Estimated by a model fitted to DFT

beta-Ga2O3, 1NN complex of a vacant O site with Na at a site normally held by Ga
functional: ML-predicted HSE06
binding energy (positive if they attract) (Na_Ga(-2) + v_O(+2) → Na_Ga–v_O(0)): 2.47 eV

wurtzite ZnO (space group P63mc), first-neighbour pair formed by Ca occupying one Zn site and one Cl atom in an interstitial position
functional: ML-HSE06
binding energy (positive if they attract) (Fermi level at the valence band's top): 0.22 eV

α-quartz SiO2, Te substituting for O next to one Al atom in place of a host Si atom
functional: ML-estimated HSE06
energy lowering upon pairing, Al_Si(0) + Te_O(+1) → Al_Si–Te_O(+1): 3.21 eV

litharge-type SnO, substitutional P on the O sublattice beside F on the O site
functional: surrogate HSE06
pair binding energy for a Fermi level at mid-gap: 0.36 eV

4H-SiC (space group P63mc), Cl on C's site next to F on C's site
functional: ML-predicted HSE06
binding energy evaluated at mid-gap: 0.32 eV

wurtzite GaN, C_N-F_i complex
functional: ML-estimated HSE06
energy lowering upon pairing, C_N(-1) + F_i(-1) → C_N–F_i(-2): -0.46 eV

diamond-cubic Ge, Se atom occupying a Ge site paired with a Zn atom occupying a Ge site
functional: estimated HSE06
binding energy for all-neutral constituents: 3.11 eV

fluorite CaF2, interstitial H atom and the Sc_Ca substitutional defect side by side
functional: ML-predicted HSE06
defect-pair binding energy for Sc_Ca(0) + H_i(-1) → Sc_Ca–H_i(-1): 0.38 eV

α-Al2O3, Na_i defect and the Si-on-Al substitution side by side
functional: ML-HSE06
binding energy with pair and constituents neutral: 2.95 eV

MgO (space group Fm-3m), Nb_Mg-V_O pair
functional: ML-HSE06
pair binding energy (Nb_Mg(+3) + v_O(+2) → Nb_Mg–v_O(+5)): -2.58 eV

wurtzite AlN, S on the N sublattice next to the Sn-on-Al substitution
functional: surrogate HSE06
binding energy (positive if they attract) (S_N(0) + Sn_Al(-1) → S_N–Sn_Al(-1)): 1 eV

monoclinic HfO2, S at a site normally held by O next to I at a site normally held by O
functional: surrogate HSE06
pair binding energy (I_O(+1) + S_O(+2) → I_O–S_O(+3)): 0.72 eV

ZB GaAs, Be on Ga's site next to interstitial H
functional: ML-estimated HSE06
energy gain upon Be_Ga(-1) + H_i(+1) → Be_Ga–H_i(0): 0.74 eV

bixbyite In2O3, Mo_In-N_i complex
functional: ML-predicted HSE06
binding energy (positive if they attract) (Mo_In(+2) + N_i(-1) → Mo_In–N_i(+1)): 1.86 eV

tetragonal germanium(IV) oxide, antimony-for-germanium substitution neighboring interstitial vanadium
functional: ML-HSE06
pairing energy for Fermi energy at the valence band edge (> 0 is attractive): -1.04 eV

zinc-blende InP (space group F-43m), Zr on In's site next to interstitial N
functional: estimated HSE06
complex binding energy with E_F at the valence band's top: 0.03 eV

cubic BAs (space group F-43m), Nb_B-Zn_B pair
functional: ML-predicted HSE06
fixed-charge binding energy for Nb_B(0) + Zn_B(-1) → Nb_B–Zn_B(-1): 0.13 eV

bulk hexagonal BN, substitutional F on the N site with Se on the N sublattice as its nearest neighbour
functional: surrogate HSE06
binding energy (attraction positive) for F_N(+1) + Se_N(+1) → F_N–Se_N(+2): -0.46 eV

Hf0.5Zr0.5O2 in hafnia's polar orthorhombic form, with Hf and Zr in alternate (001) planes, Ba substituting for Zr directly beside Hf on the O sublattice
functional: ML-HSE06
energy released by the reaction Ba_Zr(-1) + Hf_O(+6) → Ba_Zr–Hf_O(+5): 2.7 eV

monoclinic ZrO2, vacancy of Zr next to interstitial C
functional: estimated HSE06
pair binding energy at total charge -4: 1.92 eV

zinc-blende SiGe (space group F-43m), first-neighbour pair formed by the F_i defect and the O_Ge substitutional defect, an ordered alloy
functional: estimated HSE06
pair binding energy for a Fermi level at the conduction band's bottom: 1.37 eV

diamond cubic Si (space group Fd-3m), Pd on Si's site next to interstitial Fe
functional: ML-HSE06
pair binding energy (Pd_Si(0) + Fe_i(0) → Pd_Si–Fe_i(0)): 0.98 eV

beta-Si3N4, complex of Ti occupying one Si site and the Cr_i defect at nearest-neighbour separation
functional: ML-HSE06
energy lowering upon pairing, Ti_Si(0) + Cr_i(+1) → Ti_Si–Cr_i(+1): 0.61 eV

zircon-type HfSiO4, Mo_Si substitutional defect and substitutional Na on the Hf site on neighbouring sites
functional: ML-HSE06
fixed-charge binding energy (q = -4): -0.69 eV

cubic Y2O3, 1NN complex of the H_i defect with an interstitial H atom
functional: surrogate HSE06
Fermi-level-dependent binding energy at the conduction band's bottom: -0.29 eV

rutile SnO2, nearest-neighbor pair of an extra, interstitial chromium atom and a nitrogen atom occupying an oxygen site
functional: ML-predicted HSE06
binding energy (positive if they attract) (Fermi level at the conduction band's bottom): 1.1 eV

crystalline InGaZnO4, with Ga and Zn ordered in rows, nearest-neighbor pair of a Ti atom occupying an In site and Fe on the Ga site
functional: ML-estimated HSE06
binding energy, neutral complex from neutral partners: 0.67 eV

hexagonal La2O3 (space group P-3m1), S on O's site next to interstitial vanadium (V, which isn't a vacancy)
functional: estimated HSE06
pairing energy for S_O⁰ + vanadium_i⁻¹ -> (S_O-vanadium_i)⁻¹ (energy released on pairing): 0.64 eV

orthorhombic Si2N2O, Li interstitial beside Hf in place of one Si atom
functional: ML-estimated HSE06
binding energy of the pair in charge state +1: 0.34 eV

tetragonal SrTiO3, single S atom replacing O next to the Ti monovacancy
functional: surrogate HSE06
binding energy (positive if they attract) (S_O(+2) + v_Ti(-4) → S_O–v_Ti(-2)): 1.92 eV

bulk 2H-MoS2, nearest-neighbor pair of a vacant sulfur site and niobium in place of one molybdenum atom
functional: ML-HSE06
complex binding energy, Nb_Mo(-1) + v_S(0) → Nb_Mo–v_S(-1): 0.06 eV

zinc-blende ZnSe (space group F-43m), 1NN complex of the N_i defect with substitutional S on the Se site
functional: ML-predicted HSE06
binding energy with pair and constituents neutral: 0.29 eV